## W2Se3S in P3m1, #156
ML-r2SCAN and r2SCAN+rVV10 results
ionic permittivity: 0.13

## RuPdInAl in Pmmm, #47
ML-DFT (r2SCAN) results
elastic constant (C11): 266 GPa

## Rb2Li2HfO4 in C2/m, #12
ML-DFT (r2SCAN) results
electron density of states mass: 0.6 m_e

## Sn2GeSe3Cl12 in P1, #1
ML-r2SCAN shifted to the HSE06 gap+SOC results
birefringence at 589 nm: 0.3

## SrAgAl3 in I4mm
ML-DFT (r2SCAN) results
reflectance (dip in reflectance): 53 %

## ScMnMoZn in P4mm, #99
ML-DFT (r2SCAN) results
reflectance (633 nm): 55 %

## La2GeSe in I41/amd, #141
ML-r2SCAN+rVV10 results
interband ε2 (3 eV): 8

## Sr2AlGeP in P21/m, #11, Fe incorporated on the Ge sublattice (FeGe)
ML-r2SCAN+rVV10 with HSE06 band edges results
remark: further charges may be stable
transition level below conduction band (+1/0): 0.6 eV

## Ba2TeSe5 in Cm, #8
ML-r2SCAN+rVV10 and r2SCAN results
strongest infrared line: 121 cm-1

## willemite (zinc orthosilicate), Au incorporated on the Zn sublattice (AuZn)
ML-r2SCAN, against HSE06's band edges results
defect's deepest level, from the nearer band edge: 2.1 eV

## Y3N2Te in P-3m1, #164
ML-DFT (r2SCAN) results
reflectance (633 nm): 25 %

## Ag4Ge4Ru3Pt4Rh in P4/mmm
ML-DFT (r2SCAN) results
interband ε2 (1.5 eV): 27

## K2FeNb5O15 in P4/mbm, #127
ML-r2SCAN shifted to the HSE06 gap results
onset of direct absorption at 1 per μm: 3.5 eV

## BiAu2 in Imma, #74
ML-DFT (r2SCAN) results
vibrational free energy (100 K): -2 meV/atom

## titanium diphosphide in Fddd, #70
ML-r2SCAN+rVV10 results
cohesive energy: 4.9 eV/atom

## HfCr9Sn2Se9 in C2/c
ML-r2SCAN+rVV10 results
vibrational free energy (600 K): -171 meV/atom